Calculated results with some random noise added

approximate r2SCAN gives Au interstitial with charge +1 in YOF [R-3m] (rhombohedral) a migration barrier (within the (0 0 1) plane) of 1.85 eV.

approximate r2SCAN predicts that Hf migration by the interstitial mechanism in ZrSiO4 [I41/amd] (zircon-type, charge +2) (remark: In r2SCAN a form with the displaced host atom further from the guest, or the host further rearranged, lies up to 0.1 eV below the lowest compact form) has a migration barrier (along [0 0 1]) of 0.42 eV.